Surrogate-model predictions

ML-predicted r²SCAN+rVV10 gives ScB12(110) on NdTe(100) a work of separation of 2.06 J/m². ML-predicted r²SCAN+rVV10 gives ZrTe3(001) on cubic La2O3(110) (remark: this method failed a lab check: work of separation) a work of separation of 0.63 J/m². ML-predicted r²SCAN+rVV10 predicts that Ti2N(110) on PdCoO2(01-12) has a work of separation of 4.22 J/m². ML-predicted r²SCAN+rVV10 predicts that Pm-3n V3Ge(100) on Pm-3m NdCd(111) has a work of separation of 2.79 J/m². ML-predicted r²SCAN+rVV10 predicts that Nb3Pt(110) on rhombohedral GeTe(11-20) (remark: this method failed a lab check: work of separation) has a work of separation of 3.2 J/m². ML-predicted r²SCAN+rVV10 gives Na(110) on YAlO3(100) (orthorhombic perovskite structure) (remark: this method failed a lab check: a work of adhesion's change between two substrates) a work of separation of 0.71 J/m². ML-predicted r²SCAN+rVV10 predicts that ZrN(100) on HfO2(010) (Pbca) (remark: this method failed a lab check: work of separation) has a work of separation of 1.95 J/m². ML-predicted r²SCAN+rVV10 gives Mg(0001) on ZrOS(100) (remark: this method failed a lab check: work of separation) a work of separation of 1.3 J/m². ML-predicted r²SCAN+rVV10 predicts that Ta3B2(110) on CrSi2(10-10) (remark: this method failed a lab check: work of separation) has a work of separation of 4.74 J/m². ML-predicted r²SCAN+rVV10 gives Nb3B4(001) on LaScO3(001) (remark: this method failed a lab check: work of separation) a work of separation of 2.44 J/m². ML-predicted r²SCAN+rVV10 predicts that ZrRu(110) on CaZrO3(100) (remark: this method failed a lab check: work of separation) has a work of separation of 2.24 J/m². ML-predicted r²SCAN+rVV10 predicts that Sb2Se3(100) on rhombohedral BaTiO3(11-20) has a work of separation of 0.53 J/m².